Estimated by a model fitted to DFT

Crystal	Symmetry	System	Theory	Result
diamond cubic silicon	-	copper–chlorine defect pair (Cu_i–Cl_i)	surrogate HSE06	pair binding energy for Cl_i (q = 0) + Cu_i (q = 0) -> (Cl_i-Cu_i) (q = 0) (energy released on pairing) 0.88 eV
4H-silicon carbide	-	lithium–hydrogen defect pair (Li_i–H_Si)	ML-predicted HSE06	pair binding energy for neutral defects (energy released on pairing) 4.84 eV
beta-Si3N4	P63/m	Hf on Si's site next to interstitial Li	ML-predicted HSE06	pair binding energy for Hf_Si (q = -1) + Li_i (q = +1) -> (Hf_Si-Li_i) (q = 0) (energy released on pairing) 1.1 eV
corundum (aluminium oxide)	-	iodine–fluorine defect pair (I_O–F_O)	estimated HSE06	pair binding energy for F_O (q = +1) + I_O (q = +3) -> (F_O-I_O) (q = +4) (energy released on pairing) -0.6 eV
HfO2	Pca21	W on Hf's site next to interstitial O	estimated HSE06	pair binding energy for E_F at the CBM (energy released on pairing) -0.18 eV
HfZrO4	Pc	Be on Zr's site next to Y on Hf's site, an ordered alloy	ML-predicted HSE06	pair binding energy for Be_Zr (q = +1) + Y_Hf (q = -1) -> (Be_Zr-Y_Hf) (q = 0) (energy released on pairing) 1.17 eV
alpha-quartz germanium oxide	-	hydrogen–selenium defect pair (H_i–Se_O)	surrogate HSE06	pair binding energy for E_F at midgap (energy released on pairing) 0.22 eV